Machine-learning estimates for materials that may not exist:

We ran ML-r2SCAN meta-GGA on ordered RaAg2Te0.8S1.2 (P63mc) and found that its vibrational free energy (100 K) is 8.9 meV/atom.